| Formula | Symmetry | Case | Functional | Remark | Result |
|---|---|---|---|---|---|
| (110)-oriented Rb$_{2}$BiTe$_{3}$ surface | I4mm, no. 107 | - | ML-RPBE | - | work function 3.9 eV |
| Na6BeO4 | P63mc | - | ML-r²SCAN | - | hole mass 10 m_e |
| Ho6OsBi2 | P-62m | (11-20) surface | ML-r²SCAN | - | surface energy 0.9 J/m2 |
| Al$_{0.7}$Nb$_{0.3}$O$_{1.8}$ on a Ge substrate | - | - | ML-r2SCAN with hybrid band edges | a learned potential made the glass; this method failed a lab check | electron barrier 1.9 eV |
| crystalline Ga$_{3}$YC$_{4}$/ZrO$_{2}$ interface | - | - | ML-r²SCAN | a learned potential made the glass | unrelaxed work of separation 2.3 J/m² |
| Y2Ni2B2CN | P4mm | (001) surface | ML-PBEsol | - | surface energy 1.5 J/m2 |
| Pb-terminated PbTiO$_{3}$(100)/Al(111) interface | - | - | ML-r2SCAN+rVV10 with HSE06 band edges | - | electron barrier 0.8 eV |
| Ni$_{2}$GaInS$_{5}$ | C2/m, no. 12 | - | ML-r2SCAN+rVV10 | - | estimated band gap 0.7 eV |
| InO$_{0.91}$N$_{0.39}$ on a 1L-MoSe$_{2}$ substrate | - | - | ML-r2SCAN with hybrid band edges | a learned potential made the glass; this method failed a lab check | electron barrier -1.0 eV |
| CaBi$_{6}$V$_{4}$S$_{20}$ | P$\bar{1}$, no. 2 | bismuth on the calcium site, at the allowed chemical potentials that minimize its formation energy | ML-r2SCAN with HSE06 band edges | further charges may be stable | formation energy with Fermi level in mid gap -0.3 eV |
| CsRhF$_{5}$ | Imma, no. 74 | temperature: 300 K | ML-r²SCAN | - | isotopically pure lattice thermal conductivity 0.9 W/(m K) |
| LaPr$_{7}$Nb$_{8}$O$_{32}$ | C2, no. 5 | - | ML-r²SCAN | - | mean electron mass 5 m_e |
| (100)-oriented Ba$_{2}$MgHfS$_{5}$ surface | Cmc2$_{1}$, no. 36 | - | ML-r2SCAN+rVV10 | - | surface energy 0.8 J/m2 |
| Rb$_{14}$NiIrW$_{7}$I$_{14}$Cl$_{33}$ | P$\bar{1}$, no. 2 | - | ML-r2SCAN+U+rVV10 | - | energy of formation -1.4 eV/atom |
| Fm-3m Al(111) on Ia-3 Sc2O3(110) | - | - | ML-r2SCAN+rVV10 | this method failed a lab check | work of separation 1.1 J/m² |
| a-Si$_{8}$Te$_{92}$ | - | - | ML-r2SCAN+rVV10 | a learned potential made the glass | formation energy 0.1 eV/atom |